Estimates for ideal, clean interfaces

{"formula": "cubic Co2MnSi (110) on cubic GaN (110)", "xc": "ML-estimated r2SCAN+rVV10", "remark": "this method failed a lab check: work of separation", "work of separation W_sep [J/m^2]": 2}
{"formula": "tetragonal CoPt (001) on hexagonal NbB2 (0001)", "xc": "ML-estimated r2SCAN+rVV10", "work of separation W_sep [J/m^2]": 5.8}
{"formula": "P42/mnm MgF2(101) on Pnma LaCrO3(110)", "xc": "ML-estimated r2SCAN+rVV10", "work of separation W_sep [J/m^2]": 1.3}
{"formula": "cubic ScPdSb (110) on hexagonal LiO (11-20)", "xc": "ML-estimated r2SCAN+rVV10", "work of separation W_sep [J/m^2]": 3.3}
{"formula": "P63cm GdInO3(10-10) on F-43m ZnTe(100)", "xc": "ML-estimated r2SCAN+rVV10", "work of separation W_sep [J/m^2]": 1.1}
{"formula": "L10 MnPt (101) on trigonal Ti2O (10-10)", "xc": "ML-estimated r2SCAN+rVV10", "work of separation W_sep [J/m^2]": 4.2}
{"formula": "P63/mmc Os(10-10) on Fm-3m TaC(100)", "xc": "ML-estimated r2SCAN+rVV10", "work of separation W_sep [J/m^2]": 3.9}
{"formula": "monoclinic TiS3 (001) on triclinic HfZrO4 (001) [baddeleyite (001)]", "xc": "ML-estimated r2SCAN+rVV10", "work of separation W_sep [J/m^2]": 0.3}
{"formula": "MAX-phase Ti2GaN (0001) on tetragonal SnO (001)", "xc": "ML-estimated r2SCAN+rVV10", "remark": "this method failed a lab check: work of separation", "work of separation W_sep [J/m^2]": 1.8}
{"formula": "hexagonal AlB2 (10-11) on hexagonal CdSe (10-10)", "xc": "ML-estimated r2SCAN+rVV10", "remark": "this method failed a lab check: work of separation", "work of separation W_sep [J/m^2]": 0.8}
{"formula": "hexagonal Ru (10-10) on tetragonal Cu2WS4 (001)", "xc": "ML-estimated r2SCAN+rVV10", "remark": "this method failed a lab check: work of separation", "work of separation W_sep [J/m^2]": 2}
{"formula": "Pm-3n Cr3Si(110) on I41/amd LuVO4(100)", "xc": "ML-estimated r2SCAN+rVV10", "remark": "this method failed a lab check: work of separation", "work of separation W_sep [J/m^2]": 2.3}
{"formula": "Imma Zn2SnO4(001) [spinel (100)] on P63mc GaN(11-20)", "xc": "ML-estimated r2SCAN+rVV10", "work of separation W_sep [J/m^2]": 1.5}
{"formula": "Cmcm ScGe(111) on P63/mcm Hf5Ge3(10-10)", "xc": "ML-estimated r2SCAN+rVV10", "work of separation W_sep [J/m^2]": 3.1}
{"formula": "hexagonal BaAg5 (0001) on hexagonal Pt2Si3 (0001)", "xc": "ML-estimated r2SCAN+rVV10", "work of separation W_sep [J/m^2]": 1.9}
{"formula": "trigonal Ti3O (10-10) on tetragonal Hf3Si2 (100)", "xc": "ML-estimated r2SCAN+rVV10", "work of separation W_sep [J/m^2]": 3.4}
{"formula": "interface between Sc (0001) and MgO (001)", "xc": "ML-estimated r2SCAN+rVV10", "remark": "this method failed a lab check: a work of adhesion's change between two substrates", "work of separation W_sep [J/m^2]": 1.1}
{"formula": "P63/m Nb3Se4(10-10) on P63/mmc NiAs(10-11)", "xc": "ML-estimated r2SCAN+rVV10", "work of separation W_sep [J/m^2]": 1.6}
{"formula": "fcc Au (110) on tetragonal YSi2 (101)", "xc": "ML-estimated r2SCAN+rVV10", "work of separation W_sep [J/m^2]": 2.7}
{"formula": "monoclinic Pd7Se2 (10-1) on tetragonal SmSF (001)", "xc": "ML-estimated r2SCAN+rVV10", "remark": "this method failed a lab check: work of separation", "work of separation W_sep [J/m^2]": 1.2}
{"formula": "cubic TmMg (100) on orthorhombic PtGe2 (010)", "xc": "ML-estimated r2SCAN+rVV10", "work of separation W_sep [J/m^2]": 3.3}
{"formula": "hexagonal PtSn (10-11) on cubic ZrRh3 (100)", "xc": "ML-estimated r2SCAN+rVV10", "work of separation W_sep [J/m^2]": 3.4}
{"formula": "P63/mmc Co(0001) on F-43m CdSe(111)A", "xc": "ML-estimated r2SCAN+rVV10", "remark": "this method failed a lab check: work of separation", "work of separation W_sep [J/m^2]": 1.5}
{"formula": "hexagonal SrAg5 (0001) on rhombohedral Al2O3 (0001)", "xc": "ML-estimated r2SCAN+rVV10", "remark": "this method failed a lab check: work of separation", "work of separation W_sep [J/m^2]": 1.7}